Machine-learning estimates, not calculations

ML-DFT-HSE06 gives the Al-La pair (Al(Si)–La(Si)) in hafnon (hafnium silicate) (remark: shallow levels aren't counted) a charge-state transition level (0/-1) referenced to the VBM of 1.38 eV.
ML-predicted DFT-HSE06 gives the Ti-H pair (Ti(Ge)–Hᵢ) in alpha-quartz germanium dioxide an Eb (n-type limit, EF = Ec, isolated defects minus complex) of 0.59 eV.
ML-DFT-HSE06 predicts that the Ga-Te pair (Ga(Zn)–Te(O)) in wurtzite zinc oxide (space group P6₃mc) has an Eb (n-type limit, EF = Ec, isolated defects minus complex) of 0.05 eV.
estimated DFT-HSE06 gives the La-Co pair (La(Zr)–Coᵢ) in monoclinic zirconia (space group P2₁/c) an Eb (neutral pair from neutral constituents, isolated defects minus complex) of 3.71 eV.
estimated DFT-HSE06 gives the Ca-Li pair (Ca(Si)–Liᵢ) in α-quartz silica an Eb (Ca(Si)[-1] + Liᵢ[+1] ⇌ (Ca(Si)-Liᵢ)[0], isolated defects minus complex) of 1.92 eV.
ML-DFT-HSE06 gives the As-Fe pair (As(Si)–Feᵢ) in zinc-blende Si₀.₅Ge₀.₅ (alloy with ordered site occupancy) an Eb (n-type limit, EF = Ec, isolated defects minus complex) of 0.07 eV.
ML-estimated DFT-HSE06 gives the C-S pair (C(As)–S(As)) in cubic boron arsenide (space group F-43m) an Eb (EF = Ev + Eg/2, isolated defects minus complex) of 0.6 eV.
ML-estimated DFT-HSE06 gives As-vacancy-assisted migration of As-site Te in gallium arsenide (space group F-43m) (zinc-blende, neutral charge state) a migration barrier of 2.96 eV.
estimated DFT-HSE06 predicts that Nb on Ga's site next to interstitial Co in wurtzite GaN (space group P63mc) (remark: shallow levels aren't counted) has a charge-state transition level (+4/+3) under the CBM of 2.59 eV.
estimated DFT-HSE06 predicts that the S-W pair (S(O)–W(Hf)) in ordered Hf₀.₅Zr₀.₅O₂ (space group Pc) (alloy with ordered site occupancy) (remark: shallow levels aren't counted) has a charge-state transition level (+2/+1) referenced to the VBM of 3.19 eV.
ML-DFT-HSE06 predicts that the Pt-N pair (Pt(Si)–Nᵢ) in silicon-I has an Eb (Pt(Si)[-1] + Nᵢ[0] ⇌ (Pt(Si)-Nᵢ)[-1], isolated defects minus complex) of 1.62 eV.
ML-DFT-HSE06 predicts that the Ge-Mn pair (Ge(Al)–Mnᵢ) in alpha-alumina (space group R-3c) (remark: shallow levels aren't counted) has a charge-state transition level (+1/0) referenced to the VBM of 4.76 eV.